Machine-learning estimates, not calculations

With estimated r²SCAN+rVV10, we obtain for the titanium monoboride (101) [Pnma]/thorium(111) [Fm-3m] interface an interface separation energy of 3.17 J/m^2.
Calculations on the strontium uranate (01-12) [R-3m]/zirconium molybdate (20-1) [C2/c] interface with estimated r²SCAN+rVV10 yield an interface separation energy of 1.25 J/m^2.
With estimated r²SCAN+rVV10, we obtain for the platinum manganese (101) [P4/mmm]/yttrium diboride (10-11) [P6/mmm] interface an interface separation energy of 2.93 J/m^2.
With estimated r²SCAN+rVV10, we obtain for the molybdenum monocarbide (11-20) [P-6m2]/BaAg2(011) [Imma] interface an interface separation energy of 1.67 J/m^2.
Calculations on the cuprous oxide (111) [Pn-3m]/zinc aluminate (111) [Fd-3m] interface with estimated r²SCAN+rVV10 yield an interface separation energy of 2.08 J/m^2.
With estimated r²SCAN+rVV10, we obtain for La(111) on HfSi(210) (FeB structure) (remark: this method has passed no lab check, and failed one on pairs that react) a work of interfacial separation per unit area of 2.39 J/m^2.
Calculations on the ruthenium dioxide (110) [P4_2/mnm]/niobium-germanium(100) [Pm-3n] interface with estimated r²SCAN+rVV10 yield an interface separation energy of 4.55 J/m^2.
Calculations on the SrPd5(10-10) [P6/mmm]/platinum(100) [Fm-3m] interface with estimated r²SCAN+rVV10 yield an interface separation energy of 3.37 J/m^2.
With estimated r²SCAN+rVV10, we obtain for I4/mcm Cr5B3(101) on Fm-3m Al(100) an interface separation energy of 4.1 J/m^2.
With estimated r²SCAN+rVV10, we obtain for the SrPd2(100) [Fd-3m]/ScAl3C3(0001) [P6_3/mmc] interface (remark: this method failed a lab check: work of separation) an interface separation energy of 2.68 J/m^2.
Calculations on Pm-3m TmIn3(100) on Im-3m Fe(110) with estimated r²SCAN+rVV10 yield an interface separation energy of 2.53 J/m^2.
With estimated r²SCAN+rVV10, we obtain for the trinickel silicide (110) [Pm-3m]/Pd3Sn(111) [Pm-3m] interface an interface separation energy of 3.56 J/m^2.